Machine-learning estimates, not calculations

Q: What does ML-predicted HSE06 give for Ag on Hf's site next to a vacancy of Hf in monoclinic HfO2 (P21/c) (remark: shallow levels aren't counted)?
A: The energy of the 0/-1 transition above the valence band top is 0.92 eV.